Surrogate-model predictions

According to estimated HSE06, Zr on In's site next to interstitial Cu in bixbyite In2O3 in Ia-3 has a binding energy E_b (> 0 is attractive) for neutral defects of -0.23 eV.